Formula, Space group, Theory, Interband ε_2 at 0.5 eV
monoclinic La6Sb3As2Se, "C2/m, no. 12", ML-r2SCAN+rVV10, 0.424
orthorhombic Y3ZnFe2P6Pd3, "Pmn2_1, no. 31", ML-r2SCAN meta-GGA, 42.0
Zr2CuAu, P4mm, ML-r2SCAN meta-GGA, 12.6
ZrAlGe, P4/nmm, ML-r2SCAN+rVV10, 26.2
hexagonal Ni2TiGa, "P6_3/mmc, no. 194", ML-r2SCAN meta-GGA, 23.4
rhombohedral PtGe2Te4, "R-3m, no. 166", ML-r2SCAN+rVV10, 28.5
orthorhombic Y3Ti4Rh4, "Immm, no. 71", ML-r2SCAN meta-GGA, 63
cubic LaPd2Pb, "Fm-3m, no. 225", ML-r2SCAN meta-GGA, 49